A fitted model's guesses.

ML-r²SCAN+rVV10 run on MAX-phase Ti2AlN(0001)/monoclinic Ga4GeO8(20-1) interface finished: minimum atom–atom distance between film and substrate = 2.0 Å
ML-r²SCAN+rVV10 run on CsCu2SbSe4 (space group P1) finished: E_coh per atom = 3.3 eV/atom
ML-r²SCAN with HSE06 band edges run on LaPt5/Si(100) contact, with interfacial As (remark: this method failed a lab check) finished: Schottky barrier Φp = 0.6 eV
ML-r²SCAN run on tetragonal Ca5CdGa4 (space group P4/mmm) finished: volume-normalised absorption cross-section of a small spherical particle in water over 700–1350 nm = 5.0 μm²/μm³
ML-r²SCAN run on monoclinic ordered Ca2MgZr1.2Ti0.8O7 (space group C2) finished: specific isochoric heat capacity cv at T = 298 K = 0.64 J g⁻¹ K⁻¹
ML-r²SCAN run on Ag6SF2 (space group P-31m) finished: AU = 2.1
ML-r²SCAN run on orthorhombic Ca3Pd2 (space group Pnma) finished: density of states at the Fermi energy = 0.41 per eV per atom
ML-r²SCAN run on orthorhombic Nd2HfO5 (space group Cmcm) finished: phonon cut-off frequency ν_max = 738 cm⁻¹